Surrogate-model predictions

iron monostannide (10-10)/barium magnesium fluoride (010) stack | surrogate r2SCAN+rVV10 (remark: this method failed a lab check: work of separation) | ideal work of separation 0.3 J/m²
aluminum(100)/molybdenum diboride (01-12) stack | surrogate r2SCAN+rVV10 | ideal work of separation 3.1 J/m²
CuAl(10-1)/TbHg(110) stack | surrogate r2SCAN+rVV10 | ideal work of separation 2.3 J/m²
silicon carbide (110) [F-43m]/lanthanum gallate (100) stack | surrogate r2SCAN+rVV10 | ideal work of separation 3.5 J/m²
SrNbO3(101)/strontium hafnate (010) stack | surrogate r2SCAN+rVV10 (remark: this method failed a lab check: work of separation) | ideal work of separation 2.9 J/m²
Fd-3m LaRu2(111) on Pm-3m SrHg(111) | surrogate r2SCAN+rVV10 | ideal work of separation 2 J/m²
Fm-3m Ni(100) on Cmcm NiB(111) | surrogate r2SCAN+rVV10 | ideal work of separation 4.6 J/m²
SrNbO3(010)/iron(II,III) oxide (100) stack | surrogate r2SCAN+rVV10 | ideal work of separation 2.9 J/m²